| compound | symmetry | functional | predicted band gap [eV] |
|---|---|---|---|
| KRbNa2In4O8 | P4/mbm | ML-hybrid DFT (HSE06) | 3.05 |
| monoclinic Cu2O3Zr | Cm, no. 8 | ML-hybrid DFT (HSE06) | 2.88 |
| monoclinic CdLa2O9Ti2Zn | P21/c, no. 14 | ML-hybrid DFT (HSE06) | 4.31 |
| triclinic Nb2S9Se9Ta2 | P-1, no. 2 | ML-DD-RSH-CAM with spin-orbit coupling | 1.81 |